Rough figures, taken from calculations and perturbed at random

- bixbyite In2O3 in Ia-3, Sn at a site normally held by In adjacent to Hf on the In sublattice: approximate HSE06 complex binding energy for total charge +2 -0.51 eV
- c-BN, nearest-neighbor pair of a N vacancy and a S_N substitution: approximate HSE06 (remark: S_N–v_N(-2) can rearrange into a lower defect; S_N–v_N(-2) has rearranged away from the named sites; S_N–v_N can rearrange into a lower defect; v_N can rearrange into a lower defect) binding energy (attraction positive) for S_N(+1) + v_N(-1) + 2 e⁻ → S_N–v_N(-2) 3.72 eV
- wurtzite AlN, Ca_Al-Zn_Al pair: approximate HSE06 charge-neutral pair binding energy 0.57 eV
- wurtzite ZnO, complex of a Li atom occupying a Zn site and a vacancy on the O site: approximate HSE06 (remark: Li_Zn probably holds its hole too weakly here) pair binding energy (Li_Zn(-1) + v_O(+2) → Li_Zn–v_O(+1)) 1.18 eV
- 4H-SiC in P63mc, vanadium (V, which isn't a vacancy) on Si's site next to a vacancy of Si: approximate hybrid DFT (HSE06) (remark: vanadium_Si–v_Si(+1) can rearrange into a lower defect; vanadium_Si–v_Si can rearrange into a lower defect; v_Si can rearrange into a lower defect) binding energy of the complex (E$_F$ at the VBM, energy cost of separating the pair) 0.24 eV
- Hf0.5Zr0.5O2 in hafnia's polar orthorhombic form, with Hf and Zr in alternate (001) planes, Mg on Hf's site next to N on O's site: approximate HSE06 complex binding energy for total charge -1 1.09 eV
- zinc-blende GaAs in F-43m, Ga replacing an As atom next to O on the As site: approximate HSE06 (remark: the host may rearrange around O_As(-1)) binding energy (positive if they attract) (Fermi level at the conduction band's bottom) -0.12 eV
- 2H-MoS2 in P63/mmc, O_S-Se_S pair: approximate HSE06 Fermi-level-dependent binding energy at the valence band's top 0.2 eV
- beta-Si3N4 in P63/m, nearest-neighbor pair of Mg at a Si site and substitutional B on the Si sublattice: approximate HSE06 fixed-charge binding energy (q = -2) -0.12 eV
- crystalline InGaZnO4, with Ga and Zn ordered in rows, V_O defect adjacent to the V_In defect: approximate HSE06 (remark: the host may rearrange around v_In–v_O(+2); a lower state of v_In–v_O(+2) may be missing; the host may rearrange around v_In(0)) binding energy (positive if they attract) (v_In(0) + v_O(+2) → v_In–v_O(+2)) 0.76 eV
- 2H-WSe2 in P63/mmc, O on Se's site next to a vacancy of W: approximate HSE06 binding energy (positive if they attract) (O_Se(0) + v_W(0) → O_Se–v_W(0)) 0.85 eV
- zinc-blende CdTe in F-43m, Ga_Cd-In_Cd pair: approximate HSE06 binding energy in the neutral charge state 0.05 eV
- HfSiO4 in I41/amd, La_Hf-Ti_Hf complex: approximate HSE06 equilibrium binding energy at mid-gap 0.44 eV
- α-quartz GeO2 in P3121, Hf on Ge's site next to N on O's site: approximate HSE06 binding energy of the complex formed via Hf_Ge(0) + N_O(0) → Hf_Ge–N_O(0) -0.62 eV
- hexagonal La2O3 in P-3m1, Si_La-Y_La pair: approximate HSE06 binding energy (positive if they attract) (Si_La(+1) + Y_La(0) → Si_La–Y_La(+1)) -0.15 eV
- m-HfO2, nearest-neighbour pair of the H_i defect and the N interstitial: approximate HSE06 (remark: H_i–N_i can rearrange into a lower defect; N_i can rearrange into a lower defect) binding energy (positive if they attract) (H_i(+1) + N_i(+1) → H_i–N_i(+2)) -0.06 eV
- monoclinic ZrO2, vacancy on the O site beside Ga substituting for Zr: approximate HSE06 neutral complex dissociation energy 4.13 eV
- zinc-blende GaP, V_P defect next to Zn substituting for Ga: approximate HSE06 (remark: v_P can rearrange into a lower defect) pair binding energy at total charge +2 1.08 eV
- rutile SnO2, Al on Sn's site next to Sb on Sn's site: approximate HSE06 binding energy (positive if they attract) (Al_Sn(-1) + Sb_Sn(+1) → Al_Sn–Sb_Sn(0)) 0.41 eV
- corundum (Al2O3), single N atom replacing O next to the F_O substitutional defect: approximate HSE06 (remark: F_O–N_O(+4) may not be converged; the host may rearrange around F_O–N_O(+4); N_O(+4) may not be converged) binding energy (positive if they attract) (Fermi level at the valence band's top) -0.84 eV
- α-quartz SiO2, complex of Al replacing a Si atom and an Al_Si substitution: approximate HSE06 fixed-charge binding energy for Al_Si(-1) + Al_Si(0) → Al_Si–Al_Si(-1) 0.99 eV
- α-SnO in P4/nmm, F substituting for O paired with a H interstitial: approximate HSE06 complex binding energy, F_O(+1) + H_i(+1) → F_O–H_i(+2) -0.24 eV
- diamond, phosphorus substituting for carbon beside a Be_C substitution: approximate HSE06 binding energy (positive if they attract) (between neutral defects) 4.99 eV
- monoclinic Ga2O3, first-neighbour pair formed by Zr on the Ga sublattice and a single Zn atom replacing Ga: approximate HSE06 Fermi-level-dependent binding energy at the host's own trapped hole's level -0.02 eV
- Cu2O in Pn-3m, Zn substituting for Cu next to a missing O atom: approximate HSE06 energy released by the reaction Zn_Cu(+1) + v_O(0) → Zn_Cu–v_O(+1) 0.33 eV
- orthorhombic Si2N2O, N vacancy beside F replacing an O atom: approximate HSE06 (remark: F_O–v_N(0) can rearrange into a lower defect; F_O–v_N can rearrange into a lower defect; the host may rearrange around F_O(0); v_N(0) can rearrange into a lower defect; v_N can rearrange into a lower defect) E_B (neutral) 2.55 eV
- rhombohedral perovskite LaAlO3, F on O's site next to a vacancy of La: approximate HSE06 binding energy (positive if they attract) (between neutral defects) 5.4 eV
- zinc-blende ZnSe, one Al atom in place of a host Zn atom immediately neighbouring Cl at a site normally held by Se: approximate HSE06 (remark: the host may rearrange around Al_Zn–Cl_Se(0)) neutral-state association energy 0.15 eV
- wurtzite BeO, V_Be defect and one F atom in place of a host O atom side by side: approximate HSE06 (remark: some electrons of F_O(-3) may be the host's own) binding energy (positive if they attract) (Fermi level at the conduction band's bottom) -1.45 eV
- cubic Sc2O3, Mg substituting for Sc and N occupying one O site on neighbouring sites: approximate HSE06 (remark: Mg_Sc–N_O(+4) can rearrange into a lower defect; the host may rearrange around Mg_Sc–N_O(+4)) binding energy associated with Mg_Sc(0) + N_O(+4) → Mg_Sc–N_O(+4) 1.38 eV